1. Ca₅Zn₂ in I4/mmm, no. 139, (001) surface plane: ML-DFT-LDA WF 3.11 eV
2. Sr2Rh4B3 in C2, (131) surface: ML-r2SCAN meta-GGA WF 3.21 eV
3. Au2Ti7Sb6 in P-3m1, (0001) surface: ML-r2SCAN meta-GGA WF 4.32 eV
4. LaTe₅ in P2/m, no. 10, (111) surface plane: ML-r2SCAN meta-GGA WF 4.84 eV
5. NbAuGaAl in Pmmm, no. 47, (112) surface plane: ML-r2SCAN meta-GGA WF 4.58 eV
6. Mn₅CuBi₃ in P6₃/mcm, no. 193, (0001) surface plane: ML-r2SCAN meta-GGA WF 3.90 eV
7. Zr₄N₃ in C2/m, no. 12, (101) surface plane: ML-r2SCAN meta-GGA WF 2.80 eV
8. Au₅ZnSi in P4/mmm, no. 123, (113) surface plane: ML-r2SCAN meta-GGA WF 4.91 eV
9. Sm₂Pt₉Ge₃ in C2/c, no. 15, (010) surface plane: ML-r2SCAN meta-GGA WF 4.46 eV
10. La2O in P-3m1, (01-11) surface: ML-r2SCAN meta-GGA WF 2.62 eV
11. Sr₄ZnIn₂ in R3̄m, no. 166, (011̄5) surface plane: ML-r2SCAN meta-GGA WF 2.77 eV
12. TlAu₆O₄ in I4/mmm, no. 139, (104) surface plane: ML-r2SCAN meta-GGA WF 5.48 eV